Estimates for ideal, clean interfaces

formula, functional, interfacial work of separation [J m-2]
YIr₂ (110) [Fd3̄m]/PtSn₂ (110) [Fm3̄m], ML-r2SCAN+rVV10, 2.91